Bi6LaNbTi (space group #121) / ML-r2SCAN+rVV10 / ε2 at 633 nm 26.4
Ga2GeLa8 (space group #12) / ML-r2SCAN / ε2 at 633 nm 25.2
Au6Ga7SeSi2Sr4 (space group #146) / ML-r2SCAN / ε2 at 633 nm 18.8
Au3Ba2Lu (space group #44) / ML-r2SCAN / ε2 at 633 nm 9.5